Surrogate-model predictions

Formula & Theory & Remark & Work of separation per unit area [J/m²] \\
\hline
Pa-3 PdAs2(110) on Pm-3m RbCaF3(110) & ML-estimated r²SCAN+rVV10 & this method failed a lab check: work of separation & 0.64 \\
Fd-3m YRh2(100) on P63/mmc NiAs(10-11) & ML-estimated r²SCAN+rVV10 & - & 3.25 \\